La2Ag4IrPd (No. 38) / ML-r²SCAN / unscreened plasma energy of free electrons: 3.43 eV